Q: What does ML-r2SCAN+rVV10 with HSE06 band edges give for a Cmcm TaB(010)/P-4m2 AlGaAs2(112) [zincblende (110)] Schottky contact (remark: this method failed a lab check)?
A: The n-type SBH is 0.95 eV.

Task: estimate the ML-DFT-r2SCAN result for the (001) face of Mo-Al compound MoAl3 [C2/m].
Answer: E_surf 1.79 J m-2

Q: What does ML-DFT-HSE06 give for Al2Ge2SbTe2P [P-1]?
A: The estimated band gap Eg is 1.00 eV.

Q: What does ML-r2SCAN with HSE06 band edges give for a Mg_Ga center in Mg3Al2GaAgSe8 [Amm2] (in the growth that favours it most) (remark: further charges may be stable)?
A: The energy of defect formation with the Fermi level at the gap centre is 0.09 eV.

Task: estimate the ML-DFT-r2SCAN result for Cs2KAsF6 [Fm-3m].
Answer: E_f -2.70 eV atom⁻¹

Task: estimate the ML-DFT-r2SCAN result for the scandium nickel germanide Sc2NiGe2 [P4/mbm].
Answer: elastic shear modulus 71 GPa

Task: estimate the ML-r2SCAN on a learned potential's paths result for Si diffusion via vacancies in SiTeO3 [Pnma] (ion charge: 2, path: the easiest).
Answer: diffusion barrier 2.22 eV

Task: estimate the ML-DFT-r2SCAN result for the (111) face of Zr-Pt-Al compound Zr2Pt9Al [P4/mmm].
Answer: E_surf 2.16 J m-2

Q: What does ML-DFT-r2SCAN give for MoRu on top of amorphous Al2O3 (remark: a learned potential made the glass; this method failed a lab check)?
A: The EWF is 4.17 eV.

Task: estimate the ML-DFT-r2SCAN result for the platinum aluminum antimonide PtAlSb4 [I41md] (remark: without LO-TO splitting).
Answer: highest optical phonon frequency at Γ 273 cm⁻¹

Q: What does ML-DFT-r2SCAN give for the (101) face of Mg-V-Pd-Rh compound Mg3V3Pd4Rh6 [Pmmm]?
A: The vacuum work function is 4.29 eV.

Task: estimate the ML-DD-RSH-CAM result for a V_Li center in Li3P (lithium phosphide) [Fm-3m] (remark: further charges may be stable).
Answer: (+1/0) CTL above the VBM 0.01 eV